According to an ML model of a dielectric-dependent hybrid + SOC, the β-Al0.75In0.5Ga0.75O3/β-Al0.25In0.5Ga1.25O3 heterojunction, (001) orientation, at the in-plane lattice constant of β-Al0.25Ga1.75O3 (remark: this method failed a lab check) has a conduction band discontinuity ΔEc (positive if higher in β-Al0.25In0.5Ga1.25O3) of -0.23 eV.
According to ML-r²SCAN+U, K3PuO4 (space group Cmmm) (remark: without LO-TO splitting) has a highest optical phonon frequency at Γ of 592 1/cm.
At the ML-r²SCAN level, the (211) surface plane of ZrFe10B3 (space group I-43m) shows a work function Φ of 4.18 eV.
At the ML-r²SCAN level, amorphous Si75Ir20Ta5 oxynitride with 28% N (remark: a learned potential made the glass) shows an estimated gap with tail states of 2.40 eV.
According to ML-r²SCAN+rVV10, Pd4InSb12 (space group Im-3) has an elastic shear modulus of 25.2 GPa.
At the ML-r²SCAN+U level, KGd4TlTc2F16 (space group P2_1) shows a formation energy from the elements of -3.55 eV/atom.
According to ML-r²SCAN, amorphous nickel-copper-boron (49 at.% Ni, 11 at.% Cu and 40 at.% B) (remark: a learned potential made the glass) has a mass per unit volume of 7.54 g cm⁻³.
At the ML-r²SCAN+rVV10 level, the (110) surface plane of ZnAl2GeSb4 (space group I-4) (from the bulk band edges) shows a valence band maximum below the vacuum level of 4.79 eV.
At the ML model of a dielectric-dependent hybrid + SOC level, the LaScO3/Ba0.5Ca0.5TiO3 heterojunction, (001) orientation, at the in-plane lattice constant of PbSn0.5Ti0.5O3 (remark: this method failed a lab check) shows a valence band discontinuity ΔEv (positive if higher in LaScO3) of -0.19 eV.
At the ML-r²SCAN with hybrid band edges level, amorphous Lu0.6B0.4O1.5 on GaSb (remark: a learned potential made the glass; this method failed a lab check) shows a ΔEc (Lu0.6B0.4O1.5 relative to GaSb) of 2.85 eV.
According to ML-r²SCAN, VRh4Zn3 (space group Pmmm) has a bulk elastic modulus of 207 GPa.
At the ML-r²SCAN level, the (102) surface of BeMgH3Cl (space group Pnma) shows a valence band maximum below the vacuum level of 6.52 eV.